Estimates for ideal, clean interfaces

When P-62m Pt2Ge(10-10) on Pm-3m AuZn(110) is calculated with surrogate r²SCAN+rVV10, the interface separation energy is 2.72 J/m².

When tetragonal MoO2(101)/tetragonal MnAl(201) is calculated with surrogate r²SCAN+rVV10, the interface separation energy is 2.43 J/m².

When cubic LuPd(110)/hexagonal YGa2(10-11) is calculated with surrogate r²SCAN+rVV10, the interface separation energy is 2.2 J/m².

When tetragonal Cs2HgO2(110)/post-perovskite CaPtO3(010) is calculated with surrogate r²SCAN+rVV10, the interface separation energy is 1.42 J/m².